# A fitted model's guesses for real and hypothetical materials (not calculations)

ML-HSE06 gives a fluorine atom occupying a selenium lattice site in P6Sb4Se18 (P21/c) (remark: further charges may be stable) a transition level ε(-1/0) measured from the VBM of 1.3 eV.

ML-HSE06 predicts that arsenic on a lattice site in silicon (Fd-3m) (remark: further charges may be stable) has a transition level ε(-1/0) measured from the VBM of 1.4 eV.

ML-r²SCAN with HSE06 band edges gives a nitrogen atom occupying an oxygen lattice site in zinc tin oxide ZnSn2O5 (Cmcm) (remark: further charges may be stable) a transition level ε(-1/0) measured from the VBM of 1.3 eV.

ML-DD-RSH-CAM gives an aluminum self-interstitial in aluminum trichloride (P63/m) (remark: further charges may be stable) a transition level ε(-1/0) measured from the VBM of 7.0 eV.

ML-r²SCAN with HSE06 band edges predicts that a bismuth atom occupying a tellurium lattice site in CdCu2S2SiTe2 (Fmm2) (remark: further charges may be stable) has a transition level ε(-1/0) measured from the VBM of 0.6 eV.

ML-r²SCAN+rVV10 with HSE06 band edges gives a silicon monovacancy in CdCu2SSe3Si (Cm) (remark: further charges may be stable) a transition level ε(-1/0) measured from the VBM of 0.8 eV.

ML-HSE06 predicts that S vacancy in CaGa2S4 (Fddd) (remark: further charges may be stable) has a transition level ε(-1/0) measured from the VBM of 3.1 eV.

ML-r²SCAN with HSE06 band edges predicts that a fluorine atom occupying a zirconium lattice site in zirconium(IV) nitride (I-43d) (remark: further charges may be stable) has a transition level ε(-1/0) measured from the VBM of 0.5 eV.

ML-DD-RSH-CAM gives a lithium atom occupying a beryllium lattice site in zinc beryllium sulfide ZnBe2S3 (I4/m) (remark: further charges may be stable) a transition level ε(-1/0) measured from the VBM of 0.7 eV.

ML-DD-RSH-CAM gives an oxygen monovacancy in gold gallium oxide AuGaO2 (Cc) (remark: further charges may be stable) a transition level ε(-1/0) measured from the VBM of 1.4 eV.

ML-r²SCAN+rVV10 with HSE06 band edges gives antisite gold on the sulfur sublattice in Ag3AuSSe (C2) (remark: further charges may be stable) a transition level ε(-1/0) measured from the VBM of 0.5 eV.

ML-r²SCAN+rVV10 with HSE06 band edges predicts that Mg on Ge's site in GeSe (Pnma) (remark: further charges may be stable) has a transition level ε(-1/0) measured from the VBM of 1.4 eV.